These calculated values have been blurred a little, so none is exact.

The table lists the approximate DFT-r2SCAN upper bound on the migration barrier (within the (1 0 0) plane) for nickel hopping between interstitial positions in orthorhombic Si₂N₂O (Cmc2₁, orthorhombic, 1+ charge state, unpaired electrons: 1) as about 2.81 eV.
The upper bound on the migration barrier (in all three dimensions) obtained with approximate DFT-r2SCAN for lithium hopping between interstitial positions in hexagonal La₂O₃ (P-3m1, trigonal, 1+ charge state) (remark: The lowest form's or the saddle's largest moves, in the smaller cell and then in HSE06, add up to over 0.8 Å, so HSE06's value is less sure) is about 1.4 eV.
For vacancy-assisted diffusion of substitutional fluorine on oxygen sites in monoclinic ZrO₂ (P2₁/c, monoclinic, 1+ charge state), we find the approximate DFT-r2SCAN upper bound on the migration barrier (in all three dimensions) to be about 2.78 eV.
The approximate DFT-r2SCAN upper bound on the migration barrier (in all three dimensions) for gold hopping between interstitial positions in rhombohedral AlLaO₃ (R-3c, rhombohedral, 1- charge state) is about 0.98 eV.
If you need the upper bound on the migration barrier (within the (0 0 1) plane) for sulfur hopping between interstitial positions in β-Ga₂O₃ (C2/m, monoclinic, 2+ charge state), approximate DFT-r2SCAN gives 2.35 eV.
[approximate DFT-r2SCAN] The upper bound on the migration barrier (in all three dimensions) for titanium hopping between interstitial positions in monoclinic ZrO₂ (P2₁/c, monoclinic, 4+ charge state) is 2.6 eV.
With exchange and correlation described by approximate DFT-r2SCAN, the upper bound on the migration barrier (in all three dimensions) for H migration by the interstitial mechanism in NiSi (Pnma, orthorhombic) is about 0.5 eV.
Question: For chromium hopping between interstitial positions in wurtzite GaN (P6₃mc, hexagonal, 3+ charge state, unpaired electrons: 3), what is the upper bound on the migration barrier (in all three dimensions) in approximate DFT-r2SCAN? Answer: about 2.41 eV.
[approximate DFT-r2SCAN] The upper bound on the migration barrier (in all three dimensions) for H migration by the interstitial mechanism in InGaZnO4 (P2/m, ordered crystalline, charge +1) is 1.4 eV.
The entry for nickel hopping between interstitial positions in rhombohedral TaLiO₃ (R3c, rhombohedral, 2+ charge state, unpaired electrons: 2) records the approximate DFT-r2SCAN upper bound on the migration barrier (in all three dimensions) as about 1.91 eV.
Density functional theory with approximate DFT-r2SCAN puts the upper bound on the migration barrier (in all three dimensions) for Ni migration by the interstitial mechanism in HfO2 (P21/c, monoclinic, charge +2) (remark: At the highest saddle the closed shell isn't the lowest electronic state; If the spin changes on the way, to 2 unpaired electrons, the barrier in r2SCAN could be as low as 3.27 eV; If the spin changes on the way, to 2 unpaired electrons, the barrier in HSE06 could be as low as 3.10 eV) at about 3.94 eV.
At the approximate DFT-r2SCAN level, the upper bound on the migration barrier (within the (0 1 0) plane) for gold hopping between interstitial positions in polar orthorhombic HfO₂ (Pca2₁, orthorhombic, 3+ charge state) is 1.45 eV.
